Learned estimates of DFT results for materials that may not exist.

We ran ML-r²SCAN on a learned potential's paths on niobium interstitial migration in Nb3W2Si3C in C2/m (path: the easiest) and found that its activation energy for migration is 0.71 eV.